Estimated by a model fitted to DFT

c-Si, Mnᵢ–Siᵢ pair; estimated HSE06; binding energy (positive if they attract) (Mn_i(0) + Si_i(-1) → Mn_i–Si_i(-1)): 2.33 eV
monoclinic Ga₂O₃, Li_Ga–Coᵢ pair; ML-predicted HSE06 (remark: shallow levels aren't counted); transition level above valence band (+1/0): 1.21 eV
tetragonal SrTiO₃, W_Sr–Hᵢ pair; ML-predicted HSE06 (remark: shallow levels aren't counted); transition level above valence band (+4/+3): 2.14 eV
zinc-blende ZnTe (F-43m), diffusion of zinc-site titanium via zinc vacancies, charge state 0; ML-predicted r²SCAN; migration barrier: 1.4 eV